Ge3PbAu2I2O16 (P21) was studied in ML-r2SCAN, where its electron effective mass m* equals 2.44 m0.
C18H14O3 (P-1, No. 2) was studied in ML-r2SCAN+rVV10, where its electron effective mass m* equals 7.4 m0.
Within ML-r2SCAN, Ca4Hf4O11 (Pm, No. 6) is found to have an electron effective mass m* of 1.19 m0.
Within ML-r2SCAN, Pb2CrO4(SbO3) (P2_1/c, No. 14) is found to have an electron effective mass m* of 4.3 m0.